Surrogate-model predictions

PbF₂(111) covered by Rh(001) / ML-estimated r²SCAN+rVV10 (remark: this method failed a lab check: a work of adhesion's change between two substrates) / reversible work per unit area to separate the interface into two free surfaces 0.98 J/m2
Pm-3m SrMg(110) on Pm-3m NbIr3(100) / ML-estimated r²SCAN+rVV10 / work per unit area to separate the interface into two free surfaces 3.01 J/m2
antiperovskite Sr₃BiN(110)/orthorhombic ThS₂(100) / ML-estimated r²SCAN+rVV10 / work per unit area to separate the interface into two free surfaces 0.97 J/m2
rhombohedral Sb₂Te₃(0001)/hexagonal Si₃N₄(0001) / ML-estimated r²SCAN+rVV10 / work per unit area to separate the interface into two free surfaces 1.02 J/m2
tetragonal NbP(001)/hexagonal Pt₂Si₃(0001) / ML-estimated r²SCAN+rVV10 / work per unit area to separate the interface into two free surfaces 4.16 J/m2
B2 HoRh(110)/cubic ZrIr₃(111) / ML-estimated r²SCAN+rVV10 / work per unit area to separate the interface into two free surfaces 3.79 J/m2
Fm-3m Cu(111) on I4/m Nb5Te4(110) / ML-estimated r²SCAN+rVV10 / work per unit area to separate the interface into two free surfaces 1.51 J/m2
orthorhombic Rh₂S₃(010)/orthorhombic InOF(101) / ML-estimated r²SCAN+rVV10 / work per unit area to separate the interface into two free surfaces 0.95 J/m2
bcc W(100)/cubic V₃Sb(100) / ML-estimated r²SCAN+rVV10 / work per unit area to separate the interface into two free surfaces 5.56 J/m2
cubic HfO₂(110)/trigonal AlPO₄(10-10) / ML-estimated r²SCAN+rVV10 / work per unit area to separate the interface into two free surfaces 1.74 J/m2
tetragonal MgH₂(100)/cubic CdF₂(110) / ML-estimated r²SCAN+rVV10 / work per unit area to separate the interface into two free surfaces 1.59 J/m2
hexagonal WC(10-10)/TaN(10-10) (P-6m2) / ML-estimated r²SCAN+rVV10 / work per unit area to separate the interface into two free surfaces 3.21 J/m2
cubic Nb₃Al₂C(110)/tetragonal LaOF(100) / ML-estimated r²SCAN+rVV10 (remark: this method failed a lab check: work of separation) / work per unit area to separate the interface into two free surfaces 1.47 J/m2
cubic BaS(100)/tetragonal Sr₂TiO₄(001) / ML-estimated r²SCAN+rVV10 / work per unit area to separate the interface into two free surfaces 0.47 J/m2
tetragonal TaAs(101)/bcc Na(100) / ML-estimated r²SCAN+rVV10 / work per unit area to separate the interface into two free surfaces 1.49 J/m2
R-3m Sb(01-15) on I41/amd Mo2N(001) / ML-estimated r²SCAN+rVV10 / work per unit area to separate the interface into two free surfaces 1.89 J/m2
tetragonal Ta₅Si₃(101)/monoclinic MoO₂(10-1) / ML-estimated r²SCAN+rVV10 / work per unit area to separate the interface into two free surfaces 2.85 J/m2
Im-3m Nb(100) on Pnma TiSi(110) / ML-estimated r²SCAN+rVV10 / work per unit area to separate the interface into two free surfaces 3.91 J/m2
C2/m Hf2Te(001) on Fm-3m MgSe(100) / ML-estimated r²SCAN+rVV10 (remark: this method failed a lab check: work of separation) / work per unit area to separate the interface into two free surfaces 0.8 J/m2
fcc Rh(111)/rock-salt KH(100) / ML-estimated r²SCAN+rVV10 (remark: this method failed a lab check: work of separation) / work per unit area to separate the interface into two free surfaces 1.35 J/m2
cubic YZn(111)/cubic PdCu₃(100) / ML-estimated r²SCAN+rVV10 / work per unit area to separate the interface into two free surfaces 3.25 J/m2
tetragonal HfH₂(101)/fcc Ag(111) / ML-estimated r²SCAN+rVV10 / work per unit area to separate the interface into two free surfaces 1.92 J/m2
loellingite FeAs₂(001)/trigonal MgI₂(01-11) / ML-estimated r²SCAN+rVV10 / work per unit area to separate the interface into two free surfaces 0.6 J/m2
rhombohedral NaHoS₂(10-14)/rock-salt LiH(100) / ML-estimated r²SCAN+rVV10 / work per unit area to separate the interface into two free surfaces 0.48 J/m2
Cu(111) on Mo2B(101) (CuAl2 structure) / ML-estimated r²SCAN+rVV10 (remark: this method has passed no lab check, and failed one on pairs that react) / reversible work per unit area to separate the interface into two free surfaces 3.6 J/m2
Im-3m Li(111) on Im-3m Na(100) / ML-estimated r²SCAN+rVV10 / work per unit area to separate the interface into two free surfaces 0.64 J/m2
orthorhombic Fe₃Al₂Si₄(021)/tetragonal TaP(001) / ML-estimated r²SCAN+rVV10 / work per unit area to separate the interface into two free surfaces 4.42 J/m2
zircon-type CaCrO₄(100)/orthorhombic CaSO₄(100) / ML-estimated r²SCAN+rVV10 / work per unit area to separate the interface into two free surfaces 0.95 J/m2
cubic YH₂(111)/bcc W(110) / ML-estimated r²SCAN+rVV10 / work per unit area to separate the interface into two free surfaces 2.69 J/m2
tetragonal Pb₂ZrTiO₆(100) [perovskite (110)]/cubic BaSnO₃(110) / ML-estimated r²SCAN+rVV10 / work per unit area to separate the interface into two free surfaces 3.04 J/m2
hexagonal YCu₅(11-21)/tetragonal TaO₂(100) / ML-estimated r²SCAN+rVV10 / work per unit area to separate the interface into two free surfaces 1.63 J/m2
Fm-3m Pd(110) on P6/mmm YCu5(11-21) / ML-estimated r²SCAN+rVV10 / work per unit area to separate the interface into two free surfaces 3.93 J/m2